Estimated by a model fitted to DFT

crystal	theory	work of separation W_sep [J/m^2]
InAs(111)A on top of ThSe2(001)	ML-r2SCAN+rVV10	0.91